Compound, Space group, Theory, Remark, Result
"junction between In0.9375Ga0.0625As and Hg0.5Mg0.5Se0.4375Te0.5625, coherently strained to (001)-oriented InP", -, ML-HSE06 + SOC, this method failed a lab check, Ec(second layer) - Ec(first layer) 0.47 eV
Ag3AlP2, I-42d, ML-r²SCAN+rVV10, without LO-TO splitting, maximum zone-center phonon frequency (no LO-TO splitting) 405 1/cm
CaThBiAs, R3m, ML-r²SCAN+rVV10, -, heat of formation -1.24 eV/atom
Ga5Sb3Se3, Pmm2, ML-r²SCAN+rVV10, -, predicted band gap Eg 0.51 eV